Surrogate-model predictions

We ran surrogate HSE06 on the nearest-neighbour configuration of Sb occupying one C site and Ge at a site normally held by Si in beta-SiC and found that its pair binding energy at total charge +1 is -0.18 eV.
When the Fe_i-Ni_i pair in monoclinic HfO2 is calculated with surrogate HSE06, the complex binding energy for total charge +5 is -1.17 eV.
When the 1NN complex of a single N interstitial with La on the Ga sublattice in wurtzite GaN (space group P63mc) is calculated with estimated HSE06, the complex binding energy, La_Ga(+1) + N_i(+2) → La_Ga–N_i(+3) is 0.42 eV.
When a complex of phosphorus at an oxygen site and zirconium at an yttrium site in bixbyite Y2O3 is calculated with ML-HSE06, the binding energy (positive if they attract) (P_O(+1) + Zr_Y(+1) → P_O–Zr_Y(+2)) is 0.3 eV.